* Ca3Mg15Sc9C [P3]: ML-r²SCAN bulk modulus K 42.5 GPa